Estimated by a model fitted to DFT

| Compound | Symmetry | Case | Functional | Remark | Result |
|---|---|---|---|---|---|
| rutile TiO<sub>2</sub> | - | complex of a vanadium interstitial and an aluminum-for-titanium substitution | estimated HSE | shallow levels aren't counted | transition level above valence band (+2/+1) 2.05 eV |
| fluorite CaF2 | - | Zr on Ca's site next to a vacancy of Ca | ML-estimated HSE06 | shallow levels aren't counted | transition level above valence band (-1/-2) 8.48 eV |
| zinc-blende GaP | - | nearest-neighbour configuration of one Si atom in place of a host Ga atom and Sb on the Ga sublattice | surrogate HSE06 | shallow levels aren't counted | position of the +3/+1 level above the VBM 0.89 eV |
| cubic BAs | - | complex of Cd on the B sublattice and Ga occupying one As site at nearest-neighbour separation | ML-HSE06 | shallow levels aren't counted | position of the -1/-2 level above the VBM 1.42 eV |
| bulk 2H-MoS2 | - | Re_Mo-W_Mo complex | ML-estimated HSE06 | shallow levels aren't counted | position of the +1/0 level above the VBM 0.98 eV |
| beta-Si3N4 | P63/m | Zr on Si's site next to interstitial Na | estimated HSE06 | shallow levels aren't counted | position of the +1/0 level above the VBM 3.71 eV |
| diamond | - | Al on the C sublattice in the first coordination shell of In on the C sublattice | ML-HSE06 | shallow levels aren't counted | +1/0 thermodynamic level (from VBM) 0.79 eV |
| 4H-SiC | P63mc | Te on Si's site next to interstitial C | estimated HSE06 | shallow levels aren't counted | +1/0 level relative to the VBM 1.05 eV |
| monoclinic HfO2 | - | W on Hf's site next to interstitial Fe | ML-predicted HSE06 | shallow levels aren't counted | thermodynamic charge transition level (+3/+2) from the valence band 2.39 eV |
| Cu2O | Pn-3m | Te on O's site next to interstitial H | ML-predicted HSE06 | shallow levels aren't counted | 0/-1 thermodynamic level (from VBM) 1.48 eV |
| rutile SnO2 | - | nearest-neighbour pair of one Zn atom in place of a host Sn atom and substitutional Y on the Sn site | surrogate HSE06 | shallow levels aren't counted | transition level above valence band (0/-1) 1.09 eV |
| bixbyite In2O3 | Ia-3 | Mo on In's site next to interstitial Cu | ML-predicted HSE06 | shallow levels aren't counted | ε(+4/+3) referenced to the valence band edge 1.19 eV |
| rock-salt MgO | - | F_O-K_Mg pair | surrogate HSE06 | shallow levels aren't counted | +1/0 level relative to the VBM 0.39 eV |
| silicon | - | Pt on Si's site next to interstitial Fe | ML-estimated HSE06 | shallow levels aren't counted | location of ε(+1/0) above the valence band edge 0.46 eV |
| BN | F-43m | Zn at a site normally held by B adjacent to a single H interstitial | estimated HSE06 | shallow levels aren't counted | (0/-2) level measured from the valence band maximum 5 eV |
| cubic Y2O3 | Ia-3 | Cl_O-C_i complex | ML-predicted HSE06 | shallow levels aren't counted | transition level for +5/+3 relative to the VBM 2.07 eV |